Machine-learning estimates, not calculations

Compound & Space group & Case & Theory & Remark & Result \\
\hline
wurtzite OZn & P6$_3$mc & V$_\text{Zn}$-mediated In$_\text{Zn}$ diffusion, -1 charge state & ML-r²SCAN & - & migration barrier 1.2 eV \\
3C-CSi & F-43m & Mo$_\text{C}$-Sn$_\text{Si}$ & ML-estimated HSE06 & - & binding energy E$_b$ for E$_F$ at midgap (energy released on pairing) 0.04 eV \\
wurtzite AlN & - & As$_\text{N}$-Si$_\text{Al}$ & ML-estimated HSE06 & - & binding energy E$_b$ for E$_F$ at midgap (energy released on pairing) 0.35 eV \\
anatase TiO2 & I41/amd & Be on Ti's site next to a vacancy of O & surrogate HSE06 & - & binding energy E$_b$ for E$_F$ at the CBM (energy released on pairing) 0.93 eV \\
diamond-cubic C & Fd-3m & Fe$_\text{i}$ diffusion, neutral & ML-predicted HSE06 & - & migration barrier 1.23 eV \\
Si2N2O & Cmc21 & O on Si's site next to a vacancy of O & surrogate HSE06 & - & binding energy E$_b$ for neutral defects (energy released on pairing) 2.35 eV \\
zinc-blende InP & F-43m & As$_\text{In}$-F$_\text{i}$ & ML-estimated HSE06 & - & binding energy E$_b$ for (As$_\text{In}$-F$_\text{i}$)$^{-}$ formed from As$_\text{In}^{0}$ + F$_\text{i}^{-}$ (energy released on pairing) 0.34 eV \\
wurtzite GaN & - & O$_\text{N}$-Li$_\text{i}$ & estimated HSE06 & shallow levels aren't counted & E(2+/0) - E$_{VBM}$ 3.09 eV \\
zinc-blende CdTe & F-43m & V$_\text{Cd}$-mediated Sc$_\text{Cd}$ diffusion, -1 charge state & ML-r²SCAN & - & migration barrier 1.19 eV \\
β-Ga2O3 & C2/m & P on O's site next to interstitial O & ML-HSE06 & - & binding energy E$_b$ for (P$_\text{O}$-O$_\text{i}$)$^{3+}$ formed from P$_\text{O}^{3+}$ + O$_\text{i}^{0}$ (energy released on pairing) 3.19 eV \\
zinc-blende GaSb & F-43m & Be$_\text{Ga}$-Na$_\text{Ga}$ & ML-estimated HSE06 & - & binding energy E$_b$ for (Be$_\text{Ga}$-Na$_\text{Ga}$)$^{-}$ formed from Be$_\text{Ga}^{-}$ + Na$_\text{Ga}^{0}$ (energy released on pairing) 0.21 eV \\
wurtzite BeO & P6$_3$mc & Re$_\text{i}$ diffusion, +3 charge state & estimated r²SCAN & - & migration barrier 2.18 eV \\
alpha-Al$_2$O$_3$ & R-3c & Cu$_\text{Al}$-Mg$_\text{Al}$ & estimated HSE06 & shallow levels aren't counted & E(2-/3-) - E$_{VBM}$ 4.52 eV \\
zinc-blende SZn & F-43m & V$_\text{Zn}$-mediated Si$_\text{Zn}$ diffusion, neutral & estimated r²SCAN & - & migration barrier 2.06 eV \\
cubic AsB & - & Ba$_\text{B}$-Te$_\text{As}$ & estimated HSE06 & - & binding energy E$_b$ for neutral defects (energy released on pairing) 1.58 eV \\
ferroelectric orthorhombic HfO$_2$ & - & La$_\text{Hf}$-S$_\text{O}$ & estimated HSE06 & shallow levels aren't counted & E(5+/3+) - E$_{VBM}$ 1.14 eV \\
rutile O$_2$Sn & - & C$_\text{O}$-Sr$_\text{Sn}$ & ML-HSE06 & - & binding energy E$_b$ for (C$_\text{O}$-Sr$_\text{Sn}$)$^{2+}$ formed from C$_\text{O}^{4+}$ + Sr$_\text{Sn}^{2-}$ (energy released on pairing) 4.23 eV \\
α-quartz O$_2$Si & P3$_2$21 & S$_\text{O}$-Se$_\text{O}$ & surrogate HSE06 & - & binding energy E$_b$ for neutral defects (energy released on pairing) 0.14 eV \\
tetragonal SrTiO3 & I4/mcm & Ge on Ti's site next to W on Ti's site & ML-predicted HSE06 & shallow levels aren't counted & E$_{CBM}$ - E(+/0) 0.09 eV \\
h-BN & P63/mmc & vacancy of B next to interstitial Cu & ML-estimated HSE06 & - & binding energy E$_b$ for (V$_\text{B}$-Cu$_\text{i}$)$^{2-}$ formed from V$_\text{B}^{2-}$ + Cu$_\text{i}^{0}$ (energy released on pairing) 5.76 eV \\
hcp Co & P6$_3$/mmc & V$_\text{Co}$-mediated La$_\text{Co}$ diffusion & ML-predicted r²SCAN & - & migration barrier 1.45 eV \\
2H-MoS$_2$ & P6$_3$/mmc & Cl$_\text{S}$-Zn$_\text{Mo}$ & ML-estimated HSE06 & - & binding energy E$_b$ for neutral defects (energy released on pairing) 1.88 eV \\
diamond-cubic Ge & Fd-3m & Sn$_\text{Ge}$-Zn$_\text{Ge}$ & ML-HSE06 & - & binding energy E$_b$ for (Sn$_\text{Ge}$-Zn$_\text{Ge}$)$^{-}$ formed from Sn$_\text{Ge}^{0}$ + Zn$_\text{Ge}^{2-}$ + h⁺ (energy released on pairing) 0.1 eV \\
cuprite Cu$_2$O & - & Be$_\text{Cu}$-V$_\text{Cu}$ & ML-HSE06 & - & binding energy E$_b$ for (Be$_\text{Cu}$-V$_\text{Cu}$)$^{0}$ formed from Be$_\text{Cu}^{+}$ + V$_\text{Cu}^{-}$ (energy released on pairing) 1.13 eV \\
m-O$_2$Zr & - & Cd$_\text{Zr}$-P$_\text{O}$ & ML-HSE06 & - & binding energy E$_b$ for (Cd$_\text{Zr}$-P$_\text{O}$)$^{+}$ formed from Cd$_\text{Zr}^{2-}$ + P$_\text{O}^{3+}$ (energy released on pairing) 2.53 eV \\
ordered zinc-blende GeSi & F-43m & Sn$_\text{i}$ diffusion, -1 charge state & estimated HSE06 & - & migration barrier 1.08 eV \\
rutile GeO2 & P42/mnm & In on Ge's site next to a vacancy of Ge & surrogate HSE06 & - & binding energy E$_b$ for (In$_\text{Ge}$-V$_\text{Ge}$)$^{0}$ formed from In$_\text{Ge}^{0}$ + V$_\text{Ge}^{0}$ (energy released on pairing) 1.26 eV \\
zircon-type O$_4$SiZr & I4$_1$/amd & Y$_\text{i}$ diffusion, +1 charge state & ML-estimated r²SCAN & - & migration barrier 0.3 eV \\
cubic In$_2$O$_3$ & - & Ge$_\text{In}$-S$_\text{O}$ & surrogate HSE06 & - & binding energy E$_b$ for (Ge$_\text{In}$-S$_\text{O}$)$^{+}$ formed from Ge$_\text{In}^{+}$ + S$_\text{O}^{0}$ (energy released on pairing) 0.36 eV \\
garnet Al$_5$O$_{12}$Y$_3$ & Ia-3d & Cu$_\text{i}$ diffusion, neutral & surrogate r²SCAN & - & migration barrier 0.27 eV \\
tungstenite (S$_2$W) & P6$_3$/mmc & F$_\text{S}$-Na$_\text{W}$ & surrogate HSE06 & - & binding energy E$_b$ for (F$_\text{S}$-Na$_\text{W}$)$^{0}$ formed from F$_\text{S}^{+}$ + Na$_\text{W}^{-}$ (energy released on pairing) 2.24 eV \\
ZB AsGa & - & Ge$_\text{Ga}$-Zn$_\text{Ga}$ & ML-predicted HSE06 & - & binding energy E$_b$ for (Ge$_\text{Ga}$-Zn$_\text{Ga}$)$^{0}$ formed from Ge$_\text{Ga}^{+}$ + Zn$_\text{Ga}^{-}$ (energy released on pairing) 0.29 eV \\